Compound & Functional & Remark & Result \\
\hline
Cu(111)/MgCO3(10−14) & ML-r²SCAN+rVV10 with HSE06 band edges & - & Schottky barrier to the conduction band 2.8 eV \\
Rh(111)/Al-terminated Ta2AlC(0001) & ML-r²SCAN+rVV10 & this method failed a lab check & work of interfacial separation per unit area 5.2 J/m^2 \\